Estimates, from a fitted model

# ML-estimated Debye temperature [kelvin]; ML-estimated atomic volume Ω [Å³]; ML-estimated enthalpy of formation [eV/atom]; ML-estimated incompressibility [gigapascals]; ML-estimated Vickers hardness H_V [GPa]
barium iron nitride (BaFeN3) | 317 15.3 -0.41 74 4.68
NbMgNi2 intermetallic | 299 14.1 -0.18 141 4.58
CoGe2W3 | 338 14.3 -0.07 247 11.7
Pd2P | 199 14.3 -0.52 151 3.30
GeWO4 | 507 10.7 -2.0 189 13.6
Nd0.85Sm0.15 | 158 34 -0.04 32.8 0.51
strontium chromium germanide (SrCr6Ge6) | 426 15.7 -0.21 98 6.0
ScAlRh intermetallic | 336 16.8 -0.9 125 7.2